Predictions of a model fitted to DFT.

ML-r²SCAN with hybrid band edges run on B0.6Al0.4O1.5 in contact with InGaAs2 (remark: a learned potential made the glass; this method failed a lab check) finished: electron barrier = 4.46 eV
ML-r²SCAN+U run on CaYNiTaO6 [P-1] finished: hole mass = 4.8 m_e
ML-HSE06 on a learned potential's paths run on CuInSeS [Cc], migration of the S vacancy, ion charge: -2, path: the easiest finished: migration barrier = 1.02 eV
ML-r²SCAN+rVV10 run on Ba5YS6 [C2/m], (20-1) surface finished: work function = 2.20 eV